Estimates for ideal, clean interfaces

## LaFeO3(100) on top of CaF2(110)
surrogate r2SCAN+rVV10 results
work of separation: 1.1 J/m²

## YGe(111) on top of monoclinic MoTe2(001)
surrogate r2SCAN+rVV10 results
work of separation: 0.8 J/m²

## In(101) on top of ThO2(111)
surrogate r2SCAN+rVV10 results
remark: this method failed a lab check: work of separation
work of separation: 0.6 J/m²

## BaSe3(001) on top of Li3Sb(100)
surrogate r2SCAN+rVV10 results
work of separation: 1 J/m²

## R-3c Ni3C(01-12) on Fm-3m PtSn2(110)
surrogate r2SCAN+rVV10 results
work of separation: 2.9 J/m²

## Sr3As4(010) on top of Li2S(110)
surrogate r2SCAN+rVV10 results
work of separation: 0.7 J/m²

## P-62m TaN(11-20) on Fd-3m LaMg2(100)
surrogate r2SCAN+rVV10 results
work of separation: 2.8 J/m²

## cubic TaN(100) on top of Ba3SnO(110)
surrogate r2SCAN+rVV10 results
work of separation: 0.7 J/m²

## Pm-3m ScAl3(100) on Pm-3m HfIr3(111)
surrogate r2SCAN+rVV10 results
work of separation: 4.6 J/m²

## Sr(111) on a pseudobrookite-structured Ta3N5(011) substrate
surrogate r2SCAN+rVV10 results
remark: this method failed its lab check
work of separation: 2.1 J/m²

## MgPd(110) on top of RuO2(100)
surrogate r2SCAN+rVV10 results
work of separation: 3 J/m²

## TeO2(100) on top of SrAgP(10-10)
surrogate r2SCAN+rVV10 results
work of separation: 0.8 J/m²

## I4/mcm Cr5B3(001) on Fm-3m Pt(100)
surrogate r2SCAN+rVV10 results
work of separation: 6.3 J/m²

## P42/mnm IrO2(100) on P212121 BeO2H2(001)
surrogate r2SCAN+rVV10 results
remark: this method failed a lab check: work of separation
work of separation: 2.1 J/m²

## TiSi2(010) [Fddd] on top of Ta4N5(100)
surrogate r2SCAN+rVV10 results
work of separation: 2.7 J/m²

## Nb4AlC3(0001) on top of SrGa2Te4(010)
surrogate r2SCAN+rVV10 results
remark: this method failed a lab check: work of separation
work of separation: 1.4 J/m²

## Cu3PSe4(010) on top of MgMoN2(0001)
surrogate r2SCAN+rVV10 results
work of separation: 1.8 J/m²

## ZrSi2(010) on top of Ta2GaC(0001)
surrogate r2SCAN+rVV10 results
work of separation: 5.3 J/m²

## TiSi(110) on top of A15 W(100)
surrogate r2SCAN+rVV10 results
work of separation: 4.6 J/m²

## hexagonal YSi2(10-10) on top of Ni(100)
surrogate r2SCAN+rVV10 results
work of separation: 4.1 J/m²

## CaO(100) on top of BaBr2(100)
surrogate r2SCAN+rVV10 results
work of separation: 0.3 J/m²

## Nb3Te(110) on top of NdN(100)
surrogate r2SCAN+rVV10 results
remark: this method failed a lab check: work of separation
work of separation: 2.5 J/m²

## FeNi(101) on top of Rb2PtS2(011)
surrogate r2SCAN+rVV10 results
remark: this method failed a lab check: work of separation
work of separation: 0.9 J/m²

## LaCd(100) on top of Ge(100)
surrogate r2SCAN+rVV10 results
remark: this method failed a lab check: work of separation
work of separation: 3.6 J/m²

## Pd(111) on top of WN(10-10)
surrogate r2SCAN+rVV10 results
work of separation: 2.4 J/m²

## Nb2Se3(10-1) on top of Th(100)
surrogate r2SCAN+rVV10 results
work of separation: 1.8 J/m²

## MgSe(100) on top of PbSe(100)
surrogate r2SCAN+rVV10 results
work of separation: 0.4 J/m²

## LuIr2(111) on top of Os(0001)
surrogate r2SCAN+rVV10 results
work of separation: 5.6 J/m²

## YSi(001) on top of NiAl(110)
surrogate r2SCAN+rVV10 results
work of separation: 2.3 J/m²

## CoAl(110) on a Ti-terminated 211 MAX-structured Ti2SnC(0001) substrate
surrogate r2SCAN+rVV10 results
remark: this method has passed no lab check, and failed one on pairs that react
work of separation: 4.7 J/m²

## MgWO4(010) on top of AlF3(01-12)
surrogate r2SCAN+rVV10 results
work of separation: 0.8 J/m²

## YGe3(010) on top of MgPd(111)
surrogate r2SCAN+rVV10 results
work of separation: 2.9 J/m²